Calculated results with some random noise added

1. monoclinic HfO2, complex of sulfur in place of one oxygen atom and an extra, interstitial oxygen atom: approximate HSE06 (remark: S_O–O_i(0) has rearranged away from the named sites) neutral complex dissociation energy 2.01 eV